Every entry in this file is a machine-learned estimate of what the listed functional would return, not a calculated or measured result. Some random noise has been added.

When As on the Si sublattice immediately neighbouring Hf on the Si sublattice in silicon (remark: all defects neutral) is treated with ML-estimated HSE06, the defect-defect binding energy is 1.0 eV.
With exchange and correlation described by ML-estimated r2SCAN, the bulk-to-interface transfer energy (dopant energy at the best interface site minus that in the semiconductor) for an interstitial S atom at the Si(001) face beneath a layer of Pb (remark: an idealized interface) is -2.7 eV.
ML-estimated HSE06 puts the binding energy (neutral pair relative to its separate neutral parts, positive if bound) for rutile TiO2 with an interstitial O atom sitting right next to Si at a site normally held by O at 5.0 eV.
Property: interfacial dopant segregation energy; system: Ca5Ge3 on Si(001) with interstitial Ni at the interface (remark: an idealized interface); ML-estimated r2SCAN value: about -0.8 eV.
The table lists the ML-estimated r2SCAN+rVV10 impurity-modified work of separation for Cr(110) on Pb-ended tetragonal perovskite-type PbTiO3(100) with 13.3 atoms of H per square nanometre trapped beneath the film (remark: this method failed a lab check: a work of adhesion's change between two substrates) as about 0.7 J/m2.
